Q: What does ML-r²SCAN+rVV10 give for La6F2CS (space group P21/c)?
A: The total DOS at the Fermi energy is 0.63 per eV per atom.